Estimates, from a fitted model

Columns: ML-estimated forbidden gap [eV]; ML-estimated enthalpy of formation [eV atom⁻¹]; ML-estimated hardness [gigapascals]
AuCl₃K: 1.72, -1.1, 0.8
MgCd₂Ga₂Ag₆S₉: 2.26, -0.59, 2.0
Ag₃TaTe₃.₆S₀.₄ (P4̄3m, No. 215): 1.64, -0.27, 1.5
LuOCl₀.₄Br₀.₆: 5.71, -3.3, 3.1
niobium aluminum gold oxide Nb₃Al₃Au₂O₁₅: 2.68, -2.5, 11
CoMnCl₂O₇: 3.23, -0.71, 3.3
manganese iron tin oxide Mn₀.₅Fe₀.₅SnO₃: 1.79, -1.9, 6.6
HoSBr: 3.71, -2.3, 1.8